Task: estimate the ML-r²SCAN result for a largely disordered TcZr gate electrode on a-ZrO₂ (remark: a learned potential made the glass).
Answer: work of separation W_sep without relaxation 4.26 J/m2

Q: What does ML-r²SCAN give for largely disordered La3Ta on amorphous ZrO2 with 4.5 O/nm² between them (remark: a learned potential made the glass)?
A: The work of separation W_sep without relaxation is 4.29 J/m2.